* Sn4CoMnI6F6 (P2_1/c): ML-r2SCAN+U and HSE06 maximum IR mode intensity 1105 km/mol
* RePCl9 (P-1): ML-r2SCAN+rVV10 and r2SCAN maximum IR mode intensity 533 km/mol
* Cr2NiF12 (P-1): ML-r2SCAN+U+rVV10 and HSE06 maximum IR mode intensity 987 km/mol
* GdLa3SiO8 (P1): ML-DFT-r2SCAN maximum IR mode intensity 1020 km/mol
* AgYCaSe2S (P2): ML-DFT-r2SCAN maximum IR mode intensity 408 km/mol
* PtBa4O6 (R-3c): ML-DFT-r2SCAN maximum IR mode intensity 1825 km/mol
* CdAs2O6 (C2/c): ML-DFT-r2SCAN maximum IR mode intensity 1001 km/mol
* SrPbF6 (Fm-3m): ML-r2SCAN and HSE06 maximum IR mode intensity 1183 km/mol
* Al6Ba4O12S (I-43m): ML-DFT-r2SCAN maximum IR mode intensity 6932 km/mol
* GeSeHF (C2): ML-DFT-r2SCAN maximum IR mode intensity 596 km/mol
* ScSb3Te6 (Pm): ML-r2SCAN+rVV10 and r2SCAN maximum IR mode intensity 1034 km/mol
* ZnFe2(P2O7)2 (P21/c): ML-r2SCAN+U and HSE06 maximum IR mode intensity 3177 km/mol